crystal  space group  functional  static dielectric constant
YCr3GaCo2B3O14  P-1  ML-r²SCAN+U, with HSE06's ε∞  11
InGe2Sb  Pmn21  ML-r²SCAN+rVV10  18
GaPO₄  P222, no. 16  ML-r²SCAN and r²SCAN+rVV10  4.8
Ba₄Ge₄O₁₁  Pmc2₁, no. 26  ML-r²SCAN  12
H13C6O5F  R32  ML-r²SCAN and r²SCAN+rVV10  3.8
Ga₃Np₃Na₃Se₁₁  Pnma, no. 62  ML-r²SCAN and r²SCAN+rVV10  15
PtNbBa₃NO₅  P2₁/c, no. 14  ML-r²SCAN  24
ZnCaTe₂  P3m1, no. 156  ML-r²SCAN and r²SCAN+rVV10  12
Rh₂Ca₃Ge₃O₁₂ garnet  -  ML-r²SCAN and HSE06  9
PdRaS₂  Cmcm, no. 63  ML-r²SCAN and r²SCAN+rVV10  15
BaZn(SO4)2  R-3  ML-r²SCAN  9
CePS₄  I4₁/acd, no. 142  ML-r²SCAN and r²SCAN+rVV10  11
ZrHfCu₂O₆  R3, no. 146  ML-HSE  25
Ag23PbHgO4(PO4)7  R-3  ML-r²SCAN  14
Sc₂AcTmO₆  Pmc2₁, no. 26  ML-r²SCAN  29
CrCaBaPO₆  P4mm, no. 99  ML-r²SCAN+U and HSE06  17
InTl₂Ra₆O₉F₃  P2/m, no. 10  ML-PBEsol+U  24
La2O3  C2/m  ML-r²SCAN  30
GaCa₃Sb₃  C2/m, no. 12  ML-r²SCANh  20
NiMn2TiO6  R3  ML-PBEsol+U  24
BiSr₄LiTe₃  Pmmn, no. 59  ML-r²SCANh  12
K₂LaO₄  C2/c, no. 15  ML-r²SCAN and HSE06  9
Cd2GeO4  Pnma  ML-r²SCAN  9
FeK₄O₃  P-1, no. 2  ML-r²SCAN+U+rVV10 and HSE06  8
C₁₁H₁₇FN₈O₃  P-1, no. 2  ML-r²SCAN and r²SCAN+rVV10  4.1
BiPCl₄F₄  P2₁/m, no. 11  ML-r²SCAN and r²SCAN+rVV10  8
SnPtS₄  P2/m, no. 10  ML-r²SCAN and r²SCAN+rVV10  13
MoNaRbS₄  C2/m, no. 12  ML-r²SCAN and r²SCAN+rVV10  7
NaPbBiO3  P21/m  ML-r²SCAN  15
FeCa₂O₃Br  P4/nmm, no. 129  ML-r²SCAN, with HSE06's ε∞  16
TlSrN₃O₆  R3, no. 146  ML-r²SCAN  9
MoZnTiBr₆F₄  C2/m, no. 12  ML-r²SCAN+U and HSE06  9